# ML estimates for possibly hypothetical materials

Zr4TaTe4 [I4/m], (310) surface / ML-r²SCAN / E_vac − EF 3.48 eV
Sr2Bi(101) surface [I4/mmm] / ML-r2SCAN+rVV10 / E_vac − EF 2.34 eV
Fe5Rh6Pt(10-11) surface [P6/mmm] / ML-r²SCAN / E_vac − EF 4.45 eV
SrCu4Si3 [P4/mmm], (110) surface / ML-r²SCAN / E_vac − EF 3.68 eV